hexagonal Co12 Ge7 Mg2 (P6̄, hexagonal) by ML-r2SCAN → plasma frequency 1.82 eV
orthorhombic Br8 F5 Mo4 Na2 (Ima2, orthorhombic) by ML-r²SCAN and HSE06 → electronic permittivity 3.29
Zr6Al2CN (Fm-3m) by ML-r2SCAN → shear modulus 80 GPa
Ti8Co2CuC8 (Cmme), (110) surface by ML-r2SCAN → surface energy 2.15 J/m²
monoclinic zirconium tungstate (ZrW₂O₈) (C2/c, monoclinic), (101̄) surface plane by ML-r²SCAN+rVV10 → surface energy 0.77 J/m²
1L ZrS₃ supported on TiS₂ by ML-r²SCAN+rVV10 with HSE06 band edges (remark: this method failed a lab check) → electron barrier 1.20 eV
Sr2Ru2Si2B (C2/m), (201) surface by ML-r2SCAN → work function 3.18 eV
monoclinic B1 Ba2 O4 (P2₁/c, monoclinic) by ML-r²SCAN+U → bulk modulus 60 GPa